# Machine-learning estimates

[ML-r2SCAN] CsBa2SiS4F [I4/mcm] (remark: without LO-TO splitting): highest Γ-point phonon frequency = 571 cm⁻¹
[ML-r2SCAN] Mo [P63/mmc], dilute Ga solute: heat of solution with respect to the pure elemental solute = -0.27 eV
[ML-r2SCAN] Mn3TiO5 [Pnma]: static k value = 20.9
[ML-r2SCAN] Ni20NbB14 [Fm-3m, cubic], neutral Ni monovacancy (V_Ni), Ni-rich limit: formation energy = 1.12 eV
[ML-r2SCAN] non-crystalline Ta21.6Hf4.9Bi4O69.6 (remark: a learned potential made the glass): static relative permittivity ε_r = 20.0
[ML-r²SCAN+rVV10] film of Ca(001) on LiYF4(112) (remark: this method failed a lab check): separation work = 0.55 J m⁻²
[ML-r²SCAN+rVV10] BeTeO4·4H2O [Cmce, orthorhombic]: formation energy from the elements = -1.26 eV per atom
[ML-r2SCAN] V2Ni3Ga [Cmmm]: formation energy from the elements = -0.24 eV per atom
[ML-r²SCAN+rVV10 with HSE06 band edges] trigonal SrMg2Sb2(0001)/tetragonal CuBS2(101) heterointerface: valence band offset (SrMg2Sb2 relative to CuBS2) = 0.79 eV
[ML-r²SCAN+D4] MgS2O3·2H2O [P21/c, monoclinic]: predicted band gap E_g = 4.69 eV
[ML-r2SCAN] crystalline Ta3Zn/a-Al2O3 interface (remark: a learned potential made the glass): work of separation with slabs frozen at the interface geometry = 3.13 J m⁻²
[ML-r2SCAN] KHAsO3 [P21/c, monoclinic]: ε_inf = 2.56
[ML-r2SCAN] amorphous gallium-nickel-aluminum (64 at.% Ga, 29 at.% Ni and 7 at.% Al) (remark: a learned potential made the glass): mass density ρ_m = 6.80 g/cc
[ML-r²SCAN with HSE06 band edges] Cu2AlBS4 [I-4, tetragonal], Be replacing B (Be_B), defect formation energy minimized over growth conditions (remark: further charges may be stable): midgap formation energy = -0.39 eV
[ML-r2SCAN] crystalline AlTc/a-ZrO2 interface (remark: a learned potential made the glass; this method failed a lab check): effective work function (EWF) = 3.96 eV
[ML-r²SCAN+rVV10] In16O19F5 [P1, triclinic]: predicted band gap E_g = 0.00 eV
[ML-DD-RSH-CAM] P2Te3 [C2/m, monoclinic], Al replacing P (Al_P) (remark: further charges may be stable): (−/0) defect level above the top of the valence band = 0.59 eV
[ML-r²SCAN with hybrid band edges] amorphous Lu2O3 on Ga2AsP (remark: a learned potential made the glass; this method failed a lab check): ΔE_c (Lu2O3 minus Ga2AsP) = 1.38 eV
[ML-r2SCAN] Sr2Pb2Ge3O10 [P-4, tetragonal]: formation energy from the elements = -2.13 eV per atom
[ML-r2SCAN] Ga2Fe3P3O15 [P63/mmc, hexagonal]: r2SCAN-calculated ε_inf = 3.67
[ML-r²SCAN+rVV10] monolayer ZrS2 on HfSiS: unrelaxed interfacial cleavage energy = 0.27 J m⁻²
[ML-r²SCAN+rVV10 with HSE06 band edges] Mg6MnSe8 [Fm-3m], N on Se's site (remark: further charges may be stable): (−/0) defect level above the top of the valence band = 0.20 eV
[ML-r2SCAN] Co3Ca on amorphous ZrO2 (remark: a learned potential made the glass; this method failed a lab check): effective work function (EWF) = 3.57 eV
[ML-r2SCAN] ScZr4N6(130) surface [Cmcm, orthorhombic]: surface energy = 1.58 J m⁻²